orthorhombic NbAlSi₂Pt₂O₁₂ (space group #18) was studied in ML-DFT (r2SCAN), where its optical dielectric constant equals 5.62.
Within ML-hybrid DFT (HSE06), PdRb$_{2}$ICl$_{3}$ (space group Amm2, orthorhombic) is found to have an optical dielectric constant of 2.91.
VAg$_{5}$O$_{4}$F$_{2}$ (space group Amm2, orthorhombic) was studied in ML-DFT (r2SCAN), where its optical dielectric constant equals 5.14.
Within ML-r2SCAN and r2SCAN+rVV10, BaSb2O4 (space group C2/m) is found to have an optical dielectric constant of 4.07.
Sc$_{2}$Fe$_{2}$Po$_{5}$Pb$_{5}$O$_{26}$ (space group R3, rhombohedral) was studied in ML-hybrid DFT (HSE06), where its optical dielectric constant equals 5.82.
ZnAs$_{4}$ (space group P4$_{1}$2$_{1}$2, tetragonal) was studied in ML-hybrid DFT (HSE06), where its optical dielectric constant equals 14.4.
Within ML-DFT (r2SCAN), Ti$_{2}$Zr$_{3}$GeO$_{12}$ (space group Pmna, orthorhombic) is found to have an optical dielectric constant of 5.25.
Within ML-hybrid DFT (HSE06), FeSbO$_{4}$ (space group Cmmm, orthorhombic) is found to have an optical dielectric constant of 4.60.
Within ML-DFT (r2SCAN), NbTaMg$_{4}$N$_{6}$ (space group C2, monoclinic) is found to have an optical dielectric constant calculated with r2SCAN of 7.85.
Within ML-DFT (r2SCAN), LiBa2Zn2As3 (space group P63/mmc) is found to have an optical dielectric constant calculated with r2SCAN of 10.2.
MnCrF$_{6}$ (space group R$\bar{3}$, rhombohedral) was studied in ML-r2SCAN+U and HSE06, where its optical dielectric constant equals 2.72.
Within ML-hybrid DFT (HSE06), YNaTe$_{2}$ (space group R$\bar{3}$m, rhombohedral) is found to have an optical dielectric constant of 6.34.
double perovskite NbScCa$_{2}$O$_{6}$ was studied in ML-hybrid DFT (HSE06), where its optical dielectric constant equals 4.21.
Within ML-hybrid DFT (HSE06), NbNiO$_{3}$F (space group C2/m, monoclinic) is found to have an optical dielectric constant of 3.73.
La$_{2}$TeO$_{6}$ (space group P2/c, monoclinic) was studied in ML-r2SCANh, where its optical dielectric constant equals 3.77.
CdNi3O4 (space group Pmn21) was studied in ML-hybrid DFT (HSE06), where its optical dielectric constant equals 4.78.